Surrogate-model predictions

sinoite (Si2N2O), 1NN complex of a single N vacancy with one Zr atom in place of a host Si atom / ML-predicted HSE06 / binding energy of the pair in charge state -3: 1.01 eV
diamond cubic Si, extra Co atom between lattice sites and one F atom in an interstitial position on neighbouring sites / surrogate HSE06 / energy lowering upon pairing, Co_i(+1) + F_i(-1) → Co_i–F_i(0): 0.95 eV
monoclinic HfO2, Fe substituting for Hf paired with Y at a Hf site / estimated HSE06 / binding energy of the complex formed via Fe_Hf(0) + Y_Hf(-1) → Fe_Hf–Y_Hf(-1): 0.27 eV
hexagonal La2O3 (space group P-3m1), nearest-neighbour configuration of one Sr atom in place of a host La atom and an interstitial Li atom / ML-predicted HSE06 / pair binding energy at total charge +1: 0.22 eV
wurtzite GaN (space group P63mc), 1NN complex of the I_N substitutional defect with the C-on-N substitution / ML-HSE06 / binding energy (positive if they attract) (Fermi level at the valence band's top): 0.12 eV
InGaZnO4 (space group P2/m), Hf substituting for Zn next to a Ga interstitial, an ordered alloy / estimated HSE06 / binding energy, neutral complex from neutral partners: -0.1 eV
diamond-cubic Ge (space group Fd-3m), Mn occupying one Ge site paired with a single O interstitial at nearest-neighbour distance / ML-HSE06 / binding energy for Mn_Ge(+1) + O_i(0) → Mn_Ge–O_i(+1): 0.6 eV
rock-salt MgO, nearest-neighbour configuration of the Ag-on-Mg substitution and one Na atom in place of a host Mg atom / ML-predicted HSE06 / pair binding energy at total charge 0: 0.53 eV
wurtzite ZnO, complex of Si replacing a Zn atom and Y replacing a Zn atom / surrogate HSE06 / binding energy (positive if they attract) (Fermi level at the conduction band's bottom): -0.87 eV
cubic Sc2O3 (space group Ia-3), first-neighbour pair formed by one Se atom in place of a host O atom and Sn on the Sc sublattice / estimated HSE06 / charge-neutral pair binding energy: 0.5 eV
zircon (ZrSiO4), S on O's site next to interstitial Fe / ML-HSE06 / binding energy (positive if they attract) (S_O(+2) + Fe_i(+3) → S_O–Fe_i(+5)): -1.35 eV
C (space group Fd-3m), substitutional F on the C sublattice next to an extra, interstitial H atom / ML-estimated HSE06 / binding energy at E_F = the conduction band's bottom: 2.56 eV
h-BN, Mn_i defect next to Ag on the B sublattice / ML-HSE06 / binding energy (positive if they attract) (Ag_B(-1) + Mn_i(+2) → Ag_B–Mn_i(+1)): 4.07 eV
zinc-blende GaAs, single Mg atom replacing Ga and La occupying one Ga site on neighbouring sites / ML-estimated HSE06 / binding energy when E_F lies at the conduction band's bottom: 0.02 eV
2H-WSe2 (space group P63/mmc), Nb on W's site next to Ta on W's site / ML-HSE06 / charge-neutral pair binding energy: -0.2 eV
beta-Ga2O3, V_O-Ga_i pair / ML-HSE06 / binding energy (positive if they attract) (Fermi level at the conduction band's bottom): 1.13 eV
4H-SiC (space group P63mc), Ga on C's site next to O on C's site / ML-estimated HSE06 / fixed-charge binding energy (q = 0): 1.14 eV
α-Al2O3, single C atom replacing Al with a single Si atom replacing O as its nearest neighbour / surrogate HSE06 / binding energy (positive if they attract) (C_Al(-3) + Si_O(-2) → C_Al–Si_O(-5)): 0.96 eV
zinc-blende AlAs, S_As substitution next to a H_i interstitial / estimated HSE06 / defect-pair binding energy for S_As(+1) + H_i(-1) → S_As–H_i(0): 0.85 eV
HfSiO4 (space group I41/amd), As at a Hf site next to a Si interstitial / estimated HSE06 / Fermi-level-dependent binding energy at the valence band's top: -1.07 eV
wurtzite AlN, arsenic replacing an aluminum atom paired with a S_N substitution / ML-estimated HSE06 / binding energy (positive if they attract) (between neutral defects): 1.69 eV
zinc-blende GaP (space group F-43m), Re_Ga-Re_Ga complex / estimated HSE06 / binding energy of the complex formed via Re_Ga(+1) + Re_Ga(+1) → Re_Ga–Re_Ga(+2): 0.12 eV
α-quartz SiO2, complex of a C atom occupying an O site and Y substituting for Si / ML-predicted HSE06 / pair binding energy (C_O(+2) + Y_Si(+1) → C_O–Y_Si(+3)): 5.22 eV
anatase TiO2, single C interstitial in the first coordination shell of Y occupying one Ti site / surrogate HSE06 / binding energy in the neutral charge state: 2.88 eV